At the ML model of the study of adsorption in HSE06 (starting from r2SCAN's structures) level, the trigonal VTi2Ba3O8(0001) surface in P-3m1 shows an E_ads of H2O (HSE06) of -0.7 eV.
At the ML-RPBE level, the V2GeC MAX phase(10-11) surface shows an OH adsorption energy (RPBE) of -1.0 eV.
At the ML-RPBE level, the tetragonal AgPd6Ni(001) surface in P4/mmm shows a RPBE adsorption energy of N of 0.6 eV.
According to an ML model of the study of adsorption in HSE06 (starting from r2SCAN's structures), the tetragonal Pd9WMg2(114) surface in P-4m2 has an E_ads of CH3 (HSE06) of 0.4 eV.